Learned estimates of DFT results for materials that may not exist (not calculations)

Cmcm NbB(010)/Pbam PbZrO₃(001)
functional: ML-r2SCAN+rVV10 with HSE06 band edges
remark: this method failed a lab check
n-type barrier height: 0.47 eV

ekanite (Ca₂ThSi₈O₂₀), substitutional titanium on the thorium site (Ti(Th))
functional: ML-r2SCAN with HSE06 band edges
remark: further charges may be stable
(0/-1) thermodynamic transition level above the valence band edge: 5.15 eV

tetragonal LiAlTe₂ (lithium aluminum telluride) (space group I4̄2d), substitutional nickel on the lithium site (Ni(Li))
functional: ML-r2SCAN+rVV10 with HSE06 band edges
remark: further charges may be stable
(+1/0) thermodynamic transition level above the valence band edge: 0.95 eV

Os(0001)/wurtzite-type BeO(101̄0) stack
functional: ML-r2SCAN+rVV10 with HSE06 band edges
n-type barrier height: 5.64 eV